Surrogate-model predictions for real and hypothetical materials (not first-principles results):

ML-r²SCAN run on YZr3In4Co7Ir3 (P-1) finished: ε2^inter(1.25 eV) = 32.2
ML-r²SCAN run on Y2Zn3Ga (Pmm2) finished: ε″(633 nm) = 10.4
ML-r²SCAN run on Fe7InN2 (P4/mmm) finished: absolute value of the spin polarization at EF = 53.3 %
ML-r2SCAN shifted to the HSE06 gap run on Sr2NbN3 (Cmcm) finished: long-wavelength Δn = 0.151